Estimates for ideal, clean interfaces

Calculations on F-43m GaN(110) on Cmce KO(111) with surrogate r2SCAN+rVV10 yield a separation work of 0.5 J m-2. Calculations on oP₁₀-CrB₄ (101) grown on tetragonal niobium phosphide (001) with surrogate r2SCAN+rVV10 yield a separation work of 4.6 J m-2. Calculations on tetragonal copper aluminum diselenide (110) grown on orthorhombic ZrGeTe₄ (010) with surrogate r2SCAN+rVV10 yield a separation work of 0.3 J m-2. Calculations on orthorhombic molybdenum diphosphide (010) grown on hexagonal zinc oxide (10-10) with surrogate r2SCAN+rVV10 (remark: this method failed a lab check: work of separation) yield a separation work of 1.4 J m-2. With surrogate r2SCAN+rVV10, we obtain for P63/mmc Ru2B3(10-12) on I4/mmm WSi2(001) a separation work of 3.8 J m-2. Calculations on α-V₃S (100) grown on bcc tungsten (100) with surrogate r2SCAN+rVV10 yield a separation work of 5.6 J m-2. With surrogate r2SCAN+rVV10, we obtain for α-Pt₂Si (101) grown on bcc lithium (110) a separation work of 2.7 J m-2. Calculations on cubic cobalt disilicide (110) grown on C49 zirconium disilicide (021) with surrogate r2SCAN+rVV10 yield a separation work of 2.9 J m-2. With surrogate r2SCAN+rVV10, we obtain for fcc aluminum (100) grown on CsCl-type LiTl (111) a separation work of 1.2 J m-2. With surrogate r2SCAN+rVV10, we obtain for antiperovskite Ti₃InN (110) grown on rhombohedral cesium germanium iodide (11-20) (remark: this method failed a lab check: work of separation) a separation work of 2.4 J m-2. Calculations on WC-type molybdenum phosphide (10-10) grown on cubic titanium carbide (100) with surrogate r2SCAN+rVV10 yield a separation work of 1.8 J m-2. With surrogate r2SCAN+rVV10, we obtain for cubic TbHg (100) grown on trigonal Ho₂O₂Se (01-11) (remark: this method failed a lab check: work of separation) a separation work of 2 J m-2. With surrogate r2SCAN+rVV10, we obtain for Fm-3m Co2FeAl(110) on I4/m Zr5Te4(100) a separation work of 1.4 J m-2. Calculations on hexagonal tungsten carbide (11-20) grown on trigonal nickel ditelluride (0001) with surrogate r2SCAN+rVV10 yield a separation work of 1.8 J m-2. With surrogate r2SCAN+rVV10, we obtain for platinum (111) on a B-terminated aluminium diboride-structured aluminum diboride (0001) substrate (remark: this method has passed no lab check, and failed one on pairs that react) an ideal work of separation (W_sep) of 3 J m-2. With surrogate r2SCAN+rVV10, we obtain for tetragonal titanium aluminide (110) grown on cubic cobalt monosilicide (100) a separation work of 3.4 J m-2. With surrogate r2SCAN+rVV10, we obtain for Fd-3m LaPt2(111) on Pm-3m TiRu(111) a separation work of 3.5 J m-2. With surrogate r2SCAN+rVV10, we obtain for hexagonal YCu₅ (10-10) grown on rhombohedral nickel subsulfide (10-11) a separation work of 2.4 J m-2. Calculations on Pb(111) on Si3N4(0001) (β-silicon nitride structure) with surrogate r2SCAN+rVV10 (remark: this method failed its lab check) yield an ideal work of separation (W_sep) of 0.7 J m-2. With surrogate r2SCAN+rVV10, we obtain for AlB2-type yttrium disilicide (10-11) grown on tetragonal CuAu (110) a separation work of 2.4 J m-2. With surrogate r2SCAN+rVV10, we obtain for cubic LaCd (100) grown on trigonal neodymium oxyselenide (01-11) (remark: this method failed a lab check: work of separation) a separation work of 1.4 J m-2. With surrogate r2SCAN+rVV10, we obtain for P-4m2 InGaAs2(112) [zincblende (110)] on C2/m Al2O3(100) a separation work of 0.3 J m-2. Calculations on orthorhombic chrome carbide (001) grown on tetragonal bismuth oxybromide (001) with surrogate r2SCAN+rVV10 (remark: this method failed a lab check: work of separation) yield a separation work of 0.8 J m-2. Calculations on hexagonal NdGa₂ (0001) grown on cubic barium fluoride (111) with surrogate r2SCAN+rVV10 (remark: this method failed a lab check: work of separation) yield a separation work of 1 J m-2.